| compound | space group | functional | product of resistivity and electron mean free path along the most favourable axis [×10⁻¹⁶ Ω m²] |
|---|---|---|---|
| ScTi₈Nb₃Sn₃Pd₉ | #3 | ML-r²SCAN | 20.8 |
| Y3MgC4 | Immm | ML-r²SCAN | 19.0 |
| Hf8B4As3 | C2/m | ML-r²SCAN | 16.2 |
| HfNb6Ge6 | P6/mmm | ML-r²SCAN | 21.7 |
| Sr₂Pd₆As₃ | #189 | ML-r²SCAN | 25.8 |
| CrCoGe₂Te₂ | #58 | ML-r²SCAN | 24.5 |
| WRh5 | Cmmm | ML-r²SCAN | 7.1 |
| Li₃(O₂)₂ | #187 | ML-r²SCAN | 15.4 |
| BaLaMg5Zn5 | R3m | ML-r²SCAN | 18.7 |
| CaCoMg | #57 | ML-r²SCAN | 25.2 |
| Ca2CoAlGe4 | Amm2 | ML-r²SCAN | 14.1 |
| BaMg₄AuSc₂ | #166 | ML-r²SCAN | 17.5 |